Crystal; Symmetry; System; Method; Remark; Result
Mg14PdIn; P4/mmm; -; ML-r²SCAN; -; modulus of elasticity in shear 21.2 GPa
W2ReBe4B4 (tungsten rhenium beryllium boride); I4/mmm; (103) slab; ML-r²SCAN; -; WF 4.72 eV
ordered Al0.5In0.25Ga0.25As0.5P0.5; P-4m2; aluminum on the gallium site, in the growth limit that most favours this defect; ML-r2SCAN+rVV10 with HSE06 band edges; further charges may be stable; energy of defect formation with the Fermi level at the gap centre -0.06 eV
Hf2Au/Cd2SeTe(001) Schottky contact; -; -; ML-r2SCAN with HSE06 band edges; this method failed a lab check; electron barrier height -0.08 eV
Cu3Au(111) on LiAlO2(100) (γ-LiAlO2 structure); -; -; ML-r2SCAN+rVV10 with HSE06 band edges; -; electron barrier height 2.71 eV
La-Cu compound LaCu; Cmcm; (130) slab; an ML model of the study of adsorption in HSE06 (starting from r2SCAN's structures); -; adsorption energy E_ads of C at the HSE06 level 2.12 eV
GeAl31CN31 (01-12); R3m; -; ML-r²SCAN; -; surface energy 2.38 J/m2
MgFeSn3O8 (magnesium iron tin oxide); Cm; -; ML-r2SCAN+U; -; B_0 146 GPa
BiNb2O6 (bismuth niobium oxide); R3; -; ML-r²SCAN; -; B_0 103 GPa
Ta3Rh/a-Al2O3 interface; -; -; ML-r²SCAN; a learned potential made the glass; unrelaxed work of adhesion 2.78 J/m2
Au2GaPN4; Cmc21; Ba on Au's site; ML-HSE; further charges may be stable; E(+1/0) - E_VBM 1.17 eV
Sc-Ni compound ScNi5; P6/mmm; -; ML-r²SCAN; -; plasma frequency ω_p 4.63 eV